The following values are all machine-learning estimates of the named functional's results, rather than calculations or measurements. Some random noise has been added.

Modelling Sb on the Si sublattice at the interface of VNi3 on Si(110) (remark: an idealized interface) with ML-estimated r2SCAN, one finds that the best-site segregation energy is -0.6 eV.
System: an interface between Yb3Ge5 and Si(111) containing C substituting for Si (remark: an idealized interface); functional: ML-estimated r2SCAN; segregation energy per dopant atom: about -0.40 eV.
The ML-estimated r2SCAN+rVV10 data give the relaxed work of separation for Sc(0001)/Ta-ended Ta2B(001) (CuAl2 structure) with an amount of F equivalent to 0.75 ML between film and substrate (remark: this method has passed no lab check, and failed one on pairs that react) as 2.2 J/m2.
Property: interstitial trapping energy; system: the Ru interstitial attached to a vacancy with three Mg on neighbouring lattice sites in germanium (remark: all defects neutral); ML-estimated HSE06 value: 2.12 eV.
